| Formula | Space group | System | Theory | Result |
|---|---|---|---|---|
| CaV2O4 | P21/m | - | ML-r2SCAN+U | hole mass 4.6 m_e |
| Cs4Na6Ge5Pb5S20 | I-42m | - | ML-r²SCAN | hole mass 3.17 m_e |
| CuPtCl6 | C2/m | - | ML-r2SCAN+rVV10 | hole mass 4.1 m_e |
| CaPaBr6 | C2/m | - | ML-r2SCAN+rVV10 | hole mass 45 m_e |
| Gd6Zn2Ge3O17 | Pc | - | ML-r2SCAN, averaged at 300 K, over all directions | mean hole mass 5.7 mₑ |
| Ga3Te2Se | Cmcm | - | ML-r2SCAN+rVV10 | hole mass 0.43 m_e |
| V5In3Cu6MoO26 | Pm | - | ML-r²SCAN | hole mass 10.7 m_e |
| CaTi2Te2Cl6F12 | Cm | - | ML-r²SCAN | hole mass 8.3 m_e |
| C13H11PN2O2 | P-1 | - | ML-r2SCAN+rVV10 | hole mass 9.4 m_e |
| monoclinic neodymium aluminum borate | C2/c | - | ML-r²SCAN | hole mass 5.9 m_e |
| AgAu2F8 | I222 | - | ML-r²SCAN | hole mass 10.6 m_e |
| BaBiSrF7 | Ama2 | - | ML-r²SCAN | hole mass 5.5 m_e |
| Sr3Li2V2Cl2O7F2 | P-1 | - | ML-r²SCAN | hole mass 6.1 m_e |
| Ni3WO6 | R3 | - | ML-r2SCAN+U+rVV10 | hole mass 3.9 m_e |
| CsVSe2 | C2/c | - | ML-r2SCAN+rVV10 | hole mass 4.1 m_e |
| B13H9I2N5 | P-1 | - | ML-r2SCAN+rVV10 | hole mass 3.7 m_e |
| Sn3Ge5S12 | P21 | carriers: holes | ML-HSE06 with spin-orbit coupling where it matters, averaged at 300 K, over all directions | mean hole mass in HSE06 1.61 mₑ |
| Rb2LaAtO6 | Fm-3m | - | ML-r²SCAN | hole mass 2.92 m_e |
| NaTiBO4 | I-4 | - | ML-r2SCAN+U | hole mass 5.6 m_e |
| C3H8N2O6Zn | P212121 | - | ML-r2SCAN+rVV10 | hole mass 7.5 m_e |
| Hf(TeO3)2 | P21 | - | ML-r2SCAN+rVV10 | hole mass 3.5 m_e |
| Tl3Ac2SbS6 | Immm | - | ML-r2SCAN+rVV10 | hole mass 0.52 m_e |
| KBa3NbSe6 | R-3c | - | ML-r²SCAN | hole mass 1.63 m_e |
| LiBaBO3 | P21/c | - | ML-r²SCAN | hole mass 3.5 m_e |
| CeBr2Cl6 | C2/c | - | ML-r2SCAN+rVV10 | hole mass 5.4 m_e |
| CsHg6P3Cl11 | Cc | - | ML-r2SCAN+rVV10 | hole mass 4.7 m_e |
| Li6Sn3Se2S4 | R3c | - | ML-r2SCAN+rVV10, without spin-orbit coupling, averaged at 300 K, over all directions | mean hole mass 0.71 mₑ |
| LiAcPH | P4/nmm | - | ML-r²SCAN | hole mass 0.50 m_e |
| LiFeGeMo2O8 | P-1 | - | ML-r2SCAN+U | hole mass 10.1 m_e |
| Rb14Ba3Ac7Zr2Bi7S35 | R3m | - | ML-r2SCAN+rVV10 | hole mass 1.85 m_e |
| Cu2Mg7O9 | P-1 | - | ML-r²SCAN | hole mass 5.6 m_e |
| Cs2Li2Mg2Si3H12 | P1 | - | ML-r²SCAN | hole mass 1.82 m_e |